Approximate values: calculated results with some random noise added.

What does approximate r²SCAN give for the E(0/-) - E_VBM of the (v(Ge) + v(Ge)) complex in zinc blende SiGe (ordered alloy) (remark: v_Ge–v_Ge(0) can rearrange into a lower defect; v_Ge–v_Ge(-1) can rearrange into a lower defect)? about 0.03 eV.
With the approximate r²SCAN functional, the E(-/2-) - E_VBM for Sc on Hf's site next to Ti on Hf's site in monoclinic HfO2 (P21/c) works out to about 3.2 eV.
Q: What is the approximate PBE0 E(4+/3+) - E_VBM for the (Ca(La) + N(O)) complex in rhombohedral AlLaO3? A: 0.9 eV.
Within the approximate PBE0 approximation, the E(+/0) - E_VBM for the (Hf(Ge) + Y(Ge)) complex in alpha-quartz GeO2 (P3121) (remark: Hf_Ge–Y_Ge(0) is lower with its parts further apart; the host may rearrange around Hf_Ge–Y_Ge(+1); a lower state of Hf_Ge–Y_Ge(+1) may be missing) takes the value about 1.58 eV.
For a system consisting of the (Sr(Hf) + W(Hf)) complex in hafnium zirconium oxide HfZrO4 (Pc, ordered alloy) (remark: some electrons of Sr_Hf–W_Hf(-5) may be the host's own; Sr_Hf–W_Hf(-5) may not be converged; some electrons of Sr_Hf–W_Hf(-6) may be the host's own; Sr_Hf–W_Hf(-6) may not be converged), the approximate r²SCAN E(5-/6-) - E_VBM is 4.80 eV.
Approximate r²SCAN puts the E(3+/2+) - E_VBM for the (P(C) + S(C)) complex in cubic diamond (C) (remark: P_C–S_C(+3) may not be converged) at 0.84 eV.
The entry for the (N(O) + v(Al)) complex in alpha-Al2O3 (R-3c) (remark: N_O–v_Al(+2) can rearrange into a lower defect; N_O–v_Al can rearrange into a lower defect) records the approximate HSE06 E(4+/2+) - E_VBM as about 1.37 eV.
Q: What is the approximate r²SCAN E(2+/+) - E_VBM for the (v(In) + H(i)) complex in bixbyite In2O3 (remark: the host may rearrange around v_In–H_i(+2); the host may rearrange around v_In–H_i(+1))? A: about -0.34 eV.
Q: What is the approximate HSE06 E(0/-) - E_VBM for the (Al(Y) + Hf(Y)) complex in cubic Y2O3? A: about 5.1 eV.
For the v(O) defect in rhombohedral AlLaO3, the approximate HSE06 E(2+/+) - E_VBM is 3.66 eV.
Using approximate HSE06, we find that the E(+/0) - E_VBM for Ge on Zr's site next to Si on Zr's site in monoclinic ZrO2 (P21/c) is 1.1 eV.
The table lists the approximate r²SCAN E(2-/4-) - E_VBM for the (C(O) + C(O)) complex in monoclinic ZrO2 (remark: a level of C_O–C_O may be missing) as 2.99 eV.
This section concerns the C(B) defect in BN (F-43m), whose E(+/-) - E_VBM in approximate HSE06 is 5.1 eV.
Density functional theory with approximate PBE0 puts the E(+/-) - E_VBM for the (C(O) + Zn(Al)) complex in α-Al2O3 at about 4.0 eV.
